compound & space group & method & remark & lead of parallel spins over the best other order [meV per magnetic atom] \\
\hline
MnMo17S36 & Amm2 & ML-r2SCAN+rVV10 & - & -1 \\
tetragonal Mo23O32 & #115 & ML-r2SCAN+U & - & -164 \\
tetragonal Li31MnO8SeCl15 & #99 & ML-r²SCAN & - & 0 \\
rhombohedral K2Ba6CrTi4Os3O24 & #166 & ML-r2SCAN+U & - & -79 \\
rhombohedral RhCrO3 & #148 & ML-r²SCAN & - & -31 \\
cubic NdIrGa4 & #215 & ML-r²SCAN & 4f moments left out & 1 \\
cubic K8LiGa4Mn3H24 & #221 & ML-r2SCAN+rVV10 & - & -3 \\
rhombohedral ordered OsSe0.25S1.75 & #146 & ML-r²SCAN & - & -3 \\
tetragonal MnV2Co2Sb2Ir2Au & #123 & ML-r²SCAN & - & -37 \\
TiRu3C & Pm-3m & ML-r2SCAN+rVV10 & - & 1 \\
cubic TiVRuSn & #216 & ML-r²SCAN & - & 60 \\
monoclinic Cu2HfO6 & #10 & ML-r²SCAN & - & -11 \\
Sr3FeO6 & R-3 & ML-r²SCAN & - & 7 \\
Li2NiAmO4 & Pmn21 & ML-r2SCAN+U & - & -7 \\
trigonal YbMg8V3Mn12 & #164 & ML-r2SCAN+U & - & -88 \\
orthorhombic MnPd48Sn15 & #42 & ML-r²SCAN & - & -1 \\
rhombohedral Y4NiOs3PdRu3 & #146 & ML-r²SCAN & - & 2 \\
rhombohedral TaV5Ga4 & #166 & ML-r²SCAN & - & -64 \\
Th6MgZr3Nb3CuSb7 & P1 & ML-PBEsol & - & 0 \\
triclinic Zn2CrN3 & #2 & ML-r²SCAN & - & 2 \\
SrCoO2 & Pca21 & ML-r²SCAN & - & -88 \\
orthorhombic TbMnSi & #62 & ML-r²SCAN & 4f moments left out & -104 \\
tetragonal Zr2NbCo4SnSb2 & #123 & ML-r²SCAN & - & 2 \\
hexagonal ZrCo6Sn6 & #191 & ML-r²SCAN & - & -15 \\
cubic Ra3Gd2W2O12 & #224 & ML-HSE06 & - & -1 \\
V21Ge11 & Amm2 & ML-r²SCAN & - & -15 \\
orthorhombic La2NiO3F2 & #66 & ML-r2SCAN+U & - & -90 \\
cubic Ir2VGe & #225 & ML-r2SCAN+rVV10 & - & 10 \\
tetragonal Mn3Cu3GeTe8 & #122 & ML-r²SCAN & - & -10 \\
Mo4RuBi3 & I4/mcm & ML-r²SCAN & - & -2 \\
tetragonal BaNd2Co2Ge3O12 & #142 & ML-r2SCAN+U & 4f moments left out & -3 \\
Cu2CoO4 & Fd-3m & ML-r²SCAN & - & -64 \\